# Approximate values from a learned model for possibly hypothetical materials

Formula  Symmetry  Functional  Result
Y3Al4Ga9Cu3Ni3  Amm2  ML-r²SCAN  E<sub>coh</sub> 4.01 eV per atom
Ca2Ir5In2  R-3  ML-r²SCAN  ε′(633 nm) -7.6